Neural-network predictions for known or invented materials (not simulated directly).

formula & space group & system & functional & remark & result \\
\hline
a-Se₀.₃₇Si₀.₃₂P₀.₂₁Ga₀.₁ & - & - & ML-r2SCAN+D3 & a learned potential made the glass & energy of formation -0.29 eV/atom \\
a-Te₀.₄₅As₀.₃Sb₀.₂₁Ge₀.₀₄ & - & - & ML-r2SCAN with HSE06's shift & a learned potential made the glass; this method failed a lab check & predicted Tauc gap 0.62 eV \\
triclinic Pb₂Mn₂CrO₉ & P1̄, triclinic & at 300 K & ML-r2SCAN+U & - & lattice contribution to thermal conductivity in the isotopically pure limit 1.44 W/mK \\
1L-MoSSe (S side down) on an Ir(110) electrode & - & - & ML-r2SCAN+rVV10 & - & unrelaxed W_sep 1.93 J m⁻² \\
In₀.₂₅Ga₀.₇₅As₀.₄₃₇₅P₀.₅₆₂₅/AlP₀.₄₃₇₅As₀.₅₆₂₅ heterojunction, coherently strained to (001)-oriented GaAs & - & - & ML-HSE06 with spin–orbit coupling & this method failed a lab check & Ev(In₀.₂₅Ga₀.₇₅As₀.₄₃₇₅P₀.₅₆₂₅) - Ev(AlAs₀.₅₆₂₅P₀.₄₃₇₅) 0.49 eV \\
Se-doped Ag at 700 K & - & - & ML-r²SCAN & - & Gibbs energy of GB segregation -0.31 eV \\
triclinic K₇CaTe₅F₂₃ & P1̄, triclinic & - & ML-HSE & - & predicted E_gap 2.56 eV \\
Y7Pd2Se2 & Imm2 & neutral Pd vacancy, Pd-rich & ML-r²SCAN & - & E_f 2.47 eV \\
hexagonal LuNiIn & P6̄2m, hexagonal & - & ML-r²SCAN & - & bulk elastic modulus 101 GPa \\
trigonal YMgAuP₂ & P3m1, trigonal & - & ML-r²SCAN & without LO-TO splitting & highest Γ-point phonon frequency 337 1/cm \\
a-Nb₀.₉Al₀.₁O₂.₄/Ga₂AsP insulator-semiconductor interface & - & - & ML-r2SCAN with hybrid band edges & a learned potential made the glass; this method failed a lab check & electron barrier height 0.17 eV \\
triclinic Lu₅Ge₉Ru₃O₂ (100) surface & P1, triclinic & - & ML-r²SCAN & - & surface energy γ 1.17 J m⁻² \\
Pd(100)/ZnGa₂O₄(110) interface & - & - & ML-r2SCAN+rVV10 & this method failed a lab check & interface separation energy 1.51 J m⁻² \\
amorphous silicon-carbon-nitrogen (88 at.% Si, 8 at.% C and 4 at.% N, 2.154 g/cm3) & - & - & ML-r²SCAN & a learned potential made the glass & ε(0) 16.4 \\
monoclinic La₃Mg₃Ga₆Ru₂ & C2/m, monoclinic & - & ML-r²SCAN & - & bulk elastic modulus 72 GPa \\
AlAs/GaAs0.5625P0.4375 on AlAs(001) & - & - & ML-HSE06 with spin–orbit coupling & this method failed a lab check & Ec(GaAs₀.₅₆₂₅P₀.₄₃₇₅) - Ec(AlAs) 0.13 eV \\
tetragonal Hf₂Pa₆BiSb₉Rh₈ & P42₁2, tetragonal & - & ML-r²SCAN & - & electron effective mass 2.53 m_0 \\
ScPt₃(110)/SrSb₂O₆(101̄1) & - & - & ML-r2SCAN+rVV10 with HSE06 band edges & this method failed a lab check & Ec − EF at the interface 0.82 eV \\
Ni(001) on a fluorite-structured PbF₂(111) substrate & - & - & ML-r2SCAN+rVV10 & this method failed a lab check & work of interfacial separation per unit area 0.97 J m⁻² \\
rhombohedral SrNiPdGa (112̄0) surface & R3m, rhombohedral & - & ML-r²SCAN & - & vacuum work function 3.48 eV \\
TlZr3Te2 & P4/mmm & - & ML-HSE & - & predicted E_gap 0.00 eV \\
bilayer AuTcTe₄ & - & - & ML-r2SCAN+rVV10 & this method failed a lab check & separation work 0.384 J m⁻² \\
monoclinic MgAg₆Al₅ & C2/m, monoclinic & - & ML-r²SCAN & - & ωp 6.81 eV \\
Fm-3m NdTe(100) on P42/mnm MgF2(110) & - & - & ML-r2SCAN+rVV10 with HSE06 band edges & this method failed a lab check; 4f levels left out & Ec − EF at the interface 1.56 eV \\